According to ML-r2SCAN+rVV10, monoclinic rubidium gadolinium potassium telluride (RbGd2KTe4) in Pm (absolute temperature 300 K) has an isotopically pure lattice thermal conductivity of 1.54 W/(m·K).

According to ML-HSE06 + spin-orbit coupling, In0.4375Al0.5625As/In0.3125Al0.5625Ga0.125P on GaAs(110) (remark: this method failed a lab check) has a VBO (In0.4375Al0.5625As relative to In0.3125Al0.5625Ga0.125P) of 0.65 eV.